- Cs2Au in P4_2/mnm, tetragonal: ML-r²SCAN F_vib including zero-point energy at 200 K -46.0 meV per atom
- SrCaHfCoO6 in P4/mmm, tetragonal: ML-r2SCAN+U F_vib including zero-point energy at 200 K 45.5 meV per atom